# Values estimated by a neural network for known or invented materials (not simulated directly)

## a-Co$_{23}$B$_{34}$C$_{43}$ (2.970 g/cc)
ML-r2SCAN results
remark: a learned potential made the glass
static dielectric constant: 15.4

## Al$_{2}$In$_{3}$Ga$_{3}$Cu$_{8}$Se$_{16}$ (P1)
ML-r2SCAN results
remark: without LO-TO splitting
highest zone-center phonon frequency: 342 cm⁻¹

## Rh in Ti at 600 K
ML-r2SCAN results
free energy of segregation to grain boundaries: -0.51 eV

## AgZnAlF$_{6}$ (P$\bar{3}$1c)
ML-r2SCAN results
hole mass: 7.2 m_e

## ML WS$_{2}$ contacted by PtTe$_{2}$
ML-r²SCAN+rVV10 results
unrelaxed work of separation: 0.27 J/m²

## LaPd$_{4}$Mg(110) surface (P4/mmm)
ML-r2SCAN results
surface energy: 1.14 J/m²

## bilayer NbAgP2S6
ML-r²SCAN+rVV10 results
remark: this method failed a lab check
work of separation: 0.254 J/m²

## SbOCl in bilayer form
ML-r²SCAN+rVV10 results
remark: this method failed a lab check
work of separation: 0.332 J/m²